Approximate values: calculated results with some random noise added.

Approximate r2SCAN with HSE06 band edges n-type Schottky barrier height for a ScPd2Ga contact to β-Ga2O3(-201) (remark: this method failed its lab check): about -0.42 eV.
The approximate r2SCAN meta-GGA number for the complex binding energy ((Mg_Si–vanadium_Si)^{0} formed from Mg_Si^{-} + vanadium_Si^{+}, positive = bound) of Mg on Si's site next to vanadium (V, which isn't a vacancy) on Si's site in 4H-SiC (P63mc) is about 0.94 eV.
Approximate HSE06 hybrid DFT | F on O's site next to La on Zr's site in ZrSiO4 (I41/amd) (remark: F_O–La_Zr(-2) has rearranged away from the named sites; the host may rearrange around F_O–La_Zr(-2)) | metastable (−/2−) level's depth below the conduction band minimum | 0.8 eV
According to approximate HSE06 hybrid DFT, the (5+/3+) level's depth below the conduction band minimum for S on O's site next to interstitial Li in monoclinic HfO2 (P21/c) (remark: S_O–Li_i(+5) may not be converged; a level of S_O–Li_i may be missing) equals about 4.3 eV.
The approximate HSE06 hybrid DFT data give the complex binding energy (neutral defects, positive = bound) for the Hf_In-Zn_In associate in c-In2O3 as about 2.5 eV.
At the approximate r2SCAN meta-GGA level, the (0 0 1) in-plane migration barrier for Br interstitial migration in hexagonal BN (#194, q = +1) is about 0.24 eV.
Approximate HSE06 + SOC conduction-band edge of In0.5Al0.5As above that of InAs0.5P0.5 for the InAsP (50% P)/InAlAs (50% In) interface on InP(001): about 0.31 eV.
The conduction-band edge of HfNI above that of MoSeS obtained with approximate r2SCAN+rVV10 with HSE06 band edges for a bilayer with HfNI on top of MoSeS is 0.57 eV.
If you need the ΔE_m for 3D migration for N interstitial migration in ordered zinc-blende Si0.5Ge0.5 (#216, q = -1), approximate HSE06 hybrid DFT gives 1.11 eV.
With exchange and correlation described by approximate HSE06 hybrid DFT, the complex binding energy (neutral defects, positive = bound) for the B_Si-H_i associate in low quartz (SiO2) is 6.29 eV.
The approximate HSE06 hybrid DFT number for the complex binding energy (neutral defects, positive = bound) of the Al_Hf-N_O associate in baddeleyite-type HfO2 is 2.56 eV.
Approximate HSE06 hybrid DFT puts the complex binding energy ((Ti_Ga–Zn_Ga)^{-} formed from Ti_Ga^{0} + Zn_Ga^{-}, positive = bound) for the Ti_Ga-Zn_Ga associate in beta-Ga2O3 (#12) at 0.16 eV.
Property: complex binding energy ((Al_Si–C_Si)^{+} formed from Al_Si^{0} + C_Si^{+}, positive = bound); system: Al on Si's site next to C on Si's site in beta-Si3N4 (P63/m) (remark: the host may rearrange around Al_Si–C_Si(+1)); approximate r2SCAN meta-GGA value: 0.20 eV.
Within the approximate r2SCAN meta-GGA approximation, the rigid work of separation for crystalline AlIr on an amorphous HfO2 substrate (remark: a learned potential made the glass) takes the value about 2.64 J m⁻².
Property: complex binding energy (neutral defects, positive = bound); system: the Be_Ga-F_N associate in GaN; approximate HSE06 hybrid DFT value: 3.69 eV.
At the approximate r2SCAN+rVV10 with HSE06 band edges level, the valence-band edge of BiI3 above that of GaTe for GaTe on BiI3 (remark: this method failed a lab check: barrier for holes) is -1.5 eV.
